ML-r²SCAN+rVV10 with HSE06 band edges predicts that interstitial H in AgAl2AsS2 (space group I-4m2) (in the growth that favours it most) (remark: further charges may be stable) has an E_f(q = +1, EF = E_VBM) of 0.60 eV.
ML-r²SCAN+rVV10 predicts that DyCe2Se5 (space group #63) (remark: 4f moments left out) has a net magnetic moment μ of 0.111 Bohr magnetons per atom.